Read every value below as a machine-learned estimate of what the stated method would give, not as a calculation or measurement. Some random noise has been added.

ML-estimated HSE puts the association energy (energy released on pairing) for neutral pair from neutral constituents for the C_i-Co_i associate in 2H-MoS2 (P63/mmc, no. 194) at 2.0 eV.
In the case of H on N's site next to interstitial Cl in wurtzite AlN (P63mc), the binding energy Eb (neutral pair from neutral constituents, isolated defects minus complex) from ML-estimated HSE is 5.1 eV.
Applied to interstitial Ni next to interstitial O in zinc-blende ZnSe (F-43m), ML-estimated HSE gives the binding energy (positive if they attract) (between neutral defects) as 1.7 eV.
The ML-estimated HSE value of the E_b for neutral defects (positive = bound) for Al(Sc)-Zn(i) in cubic O3Sc2 (#206) is about 1.28 eV.
Going by ML-estimated HSE, the defect-pair binding energy (all species neutral, positive for attraction) for the nearest-neighbour pair of one Cl atom in place of a host Se atom and one Ta atom adsorbed on the sheet in 1L-MoSe2 should be 2.08 eV.
What does ML-estimated HSE give for the binding energy (positive if they attract) (between neutral defects) of a vacancy of Hf next to Ag on Hf's site in monoclinic HfO2 (P21/c)? 0.74 eV.
The ML-estimated HSE prediction for the complex binding energy (neutral defects, positive = bound) of the F_i–As_Si center in 4H-SiC is about 3.0 eV.
Our ML-estimated HSE estimate of the binding energy for neutral pair from neutral constituents (isolated defects minus complex) for scandium-site indium neighboring a cobalt interstitial (In_Sc–Coᵢ) in cubic scandium sesquioxide is about 0.82 eV.
[ML-estimated HSE] The E_b (positive = bound) for neutral pair from neutral constituents for the Cl-Mn pair (Cl_As–Mn_i) in zinc-blende aluminum arsenide (F-43m) is 0.6 eV.
For a nearest-neighbor V_Be–Na_Be pair in bromellite (BeO), we find the ML-estimated HSE binding energy (positive if they attract) (between neutral defects) to be 1.58 eV.
The ML-estimated HSE number for the pairing energy (positive means attraction) for neutral defects of a vacancy–La defect pair (V_In–La_Zn) in indium gallium zinc oxide InGaZnO₄ (P2/m, an ordered alloy) is about 3.2 eV.
With ML-estimated HSE, the E_b for neutral defects (> 0 is attractive) for Se on As's site next to interstitial vanadium in zinc-blende AlAs (F-43m) is 0.28 eV.
In ML-estimated HSE, the E_bind (> 0 is attractive) for neutral defects associated with the Be-N pair (Be_Ga–N_i) in GaSb is 1.7 eV.
